NbZn₃/CdZnTe₂ (110) Schottky junction | ML-DFT (r2SCAN) | γ_int: 1.09 J m⁻²
PrNi3C (P-3m1) | ML-DFT (r2SCAN) | resistivity ρ at 300 K: 51 μΩ·cm
Tl₂Ag₂ThS₄ (C2/m), (100) face | ML-r2SCAN+rVV10 | γ_surf: 0.35 J m⁻²
non-crystalline Ge₁₄As₁₈C₂₄S₄₄ | ML-r2SCAN+D3 (remark: a learned potential made the glass) | estimated Eg (without band tails): 2.06 eV